# Estimates from a network trained on simulations for known or invented materials

| crystal | symmetry | system | method | remark | result |
|---|---|---|---|---|---|
| hexagonal MoS2 | P6_3/mmc | Mn-on-Mo substitution (Mn_Mo), in the growth that favours it most | ML-r2SCAN+rVV10 with HSE06 band edges | further charges may be stable | defect formation energy at mid-gap 1.69 eV |
| monoclinic AgYS2(12-1) | P2/m | from the bulk band edges | ML-HSE06 | - | VBM depth below vacuum 5.97 eV |
| rhombohedral ordered BaSe0.5S0.5 | R3m | - | ML-r2SCAN+rVV10 | - | mh* 1.20 mₑ |
| ScRh3 in contact with Si(111) | - | - | ML-r2SCAN with HSE06 band edges | this method failed a lab check | n-SBH 0.55 eV |
| face-centered cubic Pd | - | Mg in dilute solid solution | ML-r²SCAN | - | solution energy referenced to the solute's elemental chemical potential -2.21 eV |
| rhombohedral NbNiSr2O6 | R-3m | - | ML-r2SCAN+U | - | shear modulus μ 63 GPa |
| amorphous SiO2/HfO2 interface modified by an oxide layer of 75 at.% Ag and 25 at.% Po on a cation basis | - | - | ML-r²SCAN | a learned potential made the glass; this method failed a lab check; the HfO2 is largely crystalline | threshold voltage shift -0.921 V |
| triclinic Zn2AgTlSe4(011) | P-1 | - | ML-r2SCAN+rVV10 | - | VBM depth below vacuum 5.67 eV |
| Pb(111) deposited on BaF2(111) | - | - | ML-r2SCAN+rVV10 with HSE06 band edges | - | n-SBH 3.37 eV |
| SrAlGeBO6 | P21/c | neutral O vacancy, O-rich | ML-r²SCAN | - | defect formation energy 4.04 eV |
| Si20.7Hf12.7O66.7 glass | - | - | ML-r2SCAN+rVV10 | a learned potential made the glass | formation energy -3.21 eV per atom |
| Ag(111) on NaF(001) (rock salt structure) | - | - | ML-r2SCAN+rVV10 with HSE06 band edges | - | n-SBH 4.25 eV |